Surrogate-model predictions

- P6/mmm LaZn5(10-10) on F-43m ZnSe(110): surrogate r2SCAN+rVV10 (remark: this method failed a lab check: work of separation) interface separation energy 1.6 J m⁻²
- anti-ThCr2Si2-type Gd2BiO2(101) with an orthorhombic ZrTe5(010) overlayer: surrogate r2SCAN+rVV10 interface separation energy 1 J m⁻²
- tetragonal Mo2B(001) with a tetragonal Zr5Te4(110) overlayer: surrogate r2SCAN+rVV10 interface separation energy 2.1 J m⁻²
- cubic Pd3Sn(100) with a monoclinic Ni3Sn4(100) overlayer: surrogate r2SCAN+rVV10 interface separation energy 3.3 J m⁻²
- Fm-3m Al(100) on Pnma ZrGe(010): surrogate r2SCAN+rVV10 interface separation energy 2.2 J m⁻²
- hexagonal Hf5Al3N(10-10) with a cubic LaMg(100) overlayer: surrogate r2SCAN+rVV10 interface separation energy 2.3 J m⁻²
- tetragonal ZrH2(101) with an α-Th(100) overlayer: surrogate r2SCAN+rVV10 interface separation energy 2.1 J m⁻²
- orthorhombic BaPd(010) with a hexagonal LaCu2(10-10) overlayer: surrogate r2SCAN+rVV10 interface separation energy 1.7 J m⁻²
- P-3m1 Mg3Nb6O11(11-20) on P2/c InTaO4(110): surrogate r2SCAN+rVV10 interface separation energy 2.1 J m⁻²
- olivine-type BeAl2O4(010) with a B2 VTc(110) overlayer: surrogate r2SCAN+rVV10 (remark: this method failed a lab check: work of separation) interface separation energy 1.6 J m⁻²
- I4/mmm Gd2BiO2(101) on P63/mmc SrIn2P2(0001): surrogate r2SCAN+rVV10 (remark: this method failed a lab check: work of separation) interface separation energy 1.1 J m⁻²
- P63/mmc AuSn(10-11) on I4/m Ti4O5(001): surrogate r2SCAN+rVV10 interface separation energy 1.4 J m⁻²
- monoclinic ZnWO4(110) with a bcc Na(110) overlayer: surrogate r2SCAN+rVV10 (remark: this method failed a lab check: work of separation) interface separation energy 1.7 J m⁻²
- orthorhombic BaMgF4(010) with a cubic ZrIr3(100) overlayer: surrogate r2SCAN+rVV10 (remark: this method failed a lab check: work of separation) interface separation energy 1 J m⁻²
- Fm-3m TiN(100) on P63/mmc Ti2GaN(0001): surrogate r2SCAN+rVV10 interface separation energy 3.1 J m⁻²
- P42/nmc HfO2(101) on R3m InSe(0001): surrogate r2SCAN+rVV10 interface separation energy 0.3 J m⁻²
- trigonal Ti2O(0001) with a hexagonal ScB2(10-11) overlayer: surrogate r2SCAN+rVV10 interface separation energy 3.8 J m⁻²
- cubic FeCo(110) with a fcc Ac(100) overlayer: surrogate r2SCAN+rVV10 interface separation energy 2.8 J m⁻²
- NaCl-type ThSe(100) with a hexagonal Pt2B(0001) overlayer: surrogate r2SCAN+rVV10 interface separation energy 2.9 J m⁻²
- tetragonal Ba3SiO5(001) with a tetragonal YB4(001) overlayer: surrogate r2SCAN+rVV10 (remark: this method failed a lab check: work of separation) interface separation energy 2.2 J m⁻²
- monoclinic CuAl(001) with a bcc Mo(111) overlayer: surrogate r2SCAN+rVV10 interface separation energy 4 J m⁻²
- P63/mmc Hf(10-11) on Fm-3m SrS(100): surrogate r2SCAN+rVV10 (remark: this method failed a lab check: work of separation) interface separation energy 1.1 J m⁻²
- hexagonal YCu5(10-10) with a cubic LaMg(100) overlayer: surrogate r2SCAN+rVV10 interface separation energy 2.3 J m⁻²
- Pnma SrHfO3(001) on F-43m LiAlGe(110): surrogate r2SCAN+rVV10 interface separation energy 1.8 J m⁻²